| formula | space group | method | highest infrared-active longitudinal optical mode frequency [cm^-1] |
|---|---|---|---|
| H8O8SnSr2 | P21/c, monoclinic | ML-DFT (r2SCAN) | 3763 |
| Mg3S5Se4W | P-1, triclinic | ML-r2SCAN and r2SCAN+rVV10 | 432 |
| Han blue (BaCuO10Si4) | - | ML-r2SCAN and HSE06 | 1258 |
| B3EuO10Sr4 | Cm, monoclinic | ML-r2SCAN and HSE06 | 1395 |
| B2Ba2Hg4S16Zn7 | C2, monoclinic | ML-DFT (r2SCAN) | 693 |
| Ag2CdSiS4 | Pna21 | ML-DFT (r2SCAN) | 537 |
| Cd2IO4P | P21/c, monoclinic | ML-DFT (r2SCAN) | 1158 |
| double perovskite InO6SbSr2 | - | ML-r2SCAN and HSE06 | 721 |